Estimates for ideal, clean interfaces

Pnma IrSi(011) on P-6m2 NbN(10-10) was studied in ML-r2SCAN+rVV10, where its interfacial work of separation equals 2.16 J/m^2.